# Surrogate-model predictions

monoclinic KNa5AlAs3 in No. 12
functional: ML-r²SCAN
G-modulus: 13.9 GPa

GaAs5 in Pbam
functional: ML-r2SCAN+rVV10
bulk modulus B: 29.5 GPa